Surrogate-model predictions

crystal & functional & work of interfacial separation [J/m2] \\
\hline
Fm-3m Ir(110) on Fm-3m Pt(100) & surrogate r2SCAN+rVV10 & 4.73 \\